Within ML-r2SCAN+rVV10 with HSE06 band edges, a film of Ag(110) (Fm-3m) on MgGa2O4(110) (Fd-3m), lattice match 2 (remark: this method failed a lab check) is found to have a hole barrier of 3.72 eV.
Within ML-r²SCAN, cubic Rh2TiAl in Fm-3m is found to have a mean phonon frequency of 205 cm-1.
rhombohedral MgCr6P2 in R-3m was studied in ML-r²SCAN, where its interband ε2 (0.75 eV) equals 30.0.
Within ML-r2SCAN+D4, rhombohedral BaB in R-3m is found to have a density of 4.45 g/cm³.
Within ML-r²SCAN, hexagonal Hf3Pd2In3 in P-62m is found to have a reflectance (633 nm) of 56.8 %.
Sr2HgS3 in Pnma was studied in ML-r2SCAN+rVV10, where its transverse sound speed equals 2.23 km/s.
orthorhombic LaRuZn in Pnma was studied in ML-r²SCAN, where its reflectance (450 nm) equals 57.9 %.
Within ML-r²SCAN, B2TeS2 in I41md is found to have an elastic constant (C33) of 143 GPa.
Within ML-HSE, cubic Cd2AsI in Pm-3 is found to have a predicted least direct gap of 1.60 eV.
the In0.0625Ga0.9375N/AlN interface, pseudomorphic on ZnO(0001) was studied in ML-HSE06 + SOC, where its predicted first layer's gap equals 2.92 eV.
trigonal RaSr2Sb2 in P-3m1 was studied in ML-r2SCAN+rVV10, where its hole mass (in the ab plane) equals 2.72 m_e.
Within ML-r2SCAN shifted to the HSE06 gap, triclinic LiPO3NH3 in P-1 is found to have a refractive index at long wavelengths of 1.544.